Surrogate-model predictions

The As_O substitutional defect with a single K atom replacing Sn as its nearest neighbour in α-SnO was studied in ML-predicted HSE06, where its binding energy (positive if they attract) (As_O(-1) + K_Sn(-1) + h⁺ → As_O–K_Sn(-1)) equals 0.2 eV.
Within ML-HSE06, a nearest-neighbor pair of Li substituting for Zr and As replacing a Zr atom in monoclinic ZrO2 is found to have a defect-pair binding energy for As_Zr(+1) + Li_Zr(0) → As_Zr–Li_Zr(+1) of 0.71 eV.
Cl on O's site next to Li on Ga's site in β-Ga2O3 [C2/m] was studied in estimated HSE06 (remark: shallow levels aren't counted), where its ε(+1/0) referenced to the valence band edge equals 1.15 eV.
Within estimated HSE06, a F atom at an interstitial site beside Al in place of one Hf atom in HfZrO4 [Pc] (an ordered alloy) is found to have a Fermi-level-dependent binding energy at the host's own trapped hole's level of 1 eV.
Within ML-estimated HSE06, the Al_Ga-La_Ga pair in crystalline InGaZnO4, with Ga and Zn ordered in rows (remark: shallow levels aren't counted) is found to have a ε(+2/+1) referenced to the valence band edge of 0.03 eV.
Within ML-HSE06, the C_Ge-Ga_Si complex in zinc-blende SiGe (an ordered alloy) is found to have a charge-neutral pair binding energy of 0.35 eV.
The Ag_Sc-Sn_Sc pair in bixbyite Sc2O3 was studied in ML-predicted HSE06 (remark: shallow levels aren't counted), where its position of the 0/-1 level above the VBM equals 1.73 eV.
Within ML-estimated HSE06, Nb occupying one Sn site in the first coordination shell of the Mg_Sn substitutional defect in tetragonal rutile SnO2 is found to have a binding energy (positive if they attract) (Fermi level at the valence band's top) of 0.17 eV.
Within estimated HSE06, C substituting for N paired with Fe on the B site in h-BN [P63/mmc] is found to have a binding energy (positive if they attract) (C_N(-1) + Fe_B(-1) → C_N–Fe_B(-2)) of -1.04 eV.
Within ML-estimated HSE06, substitutional In on the La site with one Nb atom in place of a host Al atom as its nearest neighbour in rhombohedral LaAlO3 [R-3c] is found to have an energy gain upon In_La(0) + Nb_Al(0) + e⁻ → In_La–Nb_Al(-1) of 0.39 eV.
Within ML-estimated HSE06, the Zr-on-Cd substitution next to substitutional Sb on the Cd site in zinc-blende CdTe is found to have a binding energy (positive if they attract) (Fermi level at the conduction band's bottom) of 0.17 eV.
A nearest-neighbor pair of a Cr_i interstitial and nitrogen in place of one carbon atom in 3C-SiC was studied in ML-HSE06 (remark: shallow levels aren't counted), where its thermodynamic charge transition level (+3/+2) from the valence band equals 0.33 eV.